Rough figures, taken from calculations and perturbed at random.

The binding energy of the complex (neutral pair from neutral constituents, energy cost of separating the pair) for the (Be_Ga + H_i) complex in zinc-blende GaAs (No. 216), according to approximate hybrid DFT (HSE06), is 1.98 eV.
Q: What is the approximate DFT (r2SCAN) migration barrier for 3D diffusion for Sb diffusing interstitially in rhombohedral LaAlO3 (singly positive) (remark: r2SCAN's barrier changed by -0.58 eV from the smaller supercell to the larger, so it may not be converged in the cell's size; The lowest form's or the saddle's largest moves, in the smaller cell and then in HSE06, add up to over 0.8 Å, so HSE06's value is less sure)? A: 1.37 eV.
Result for an interstitial Li atom at the GaAs-on-Ge(110) interface (1.46×10¹⁴/cm²), approximate hybrid DFT (HSE06) level, E_seg (relative to bulk GaAs): about -0.11 eV.
With exchange and correlation described by approximate DFT (r2SCAN), the solute-vacancy binding energy (positive = attractive) for diffusion of Mo-site vanadium via Mo vacancies in bcc Mo is about -0.04 eV.
Method: approximate DFT (r2SCAN); property: migration barrier for 3D diffusion; structure: Al migration by the interstitial mechanism in ZnS (F-43m, zinc-blende, charge +1); value: 0.67 eV.
In this work, the ΔE_seg (bulk Si → interface) for C in place of Ge or Si at the interface of Si on Si0.75Ge0.25(001) (1.66×10¹⁴ per cm²) (remark: the alloy is an ordered stand-in) at the approximate hybrid DFT (HSE06) level is -0.1 eV.
Turning to N on O's site next to a vacancy of O in rutile SnO2 (P42/mnm), the approximate hybrid DFT (HSE06) binding energy of the complex (neutral pair from neutral constituents, energy cost of separating the pair) amounts to about 1.0 eV.
For reference, the approximate DFT (r2SCAN) maximum saddle-point energy of jumps in which the solute moves for diffusion of Cu-site Pd via Cu vacancies in fcc Cu is 0.69 eV.
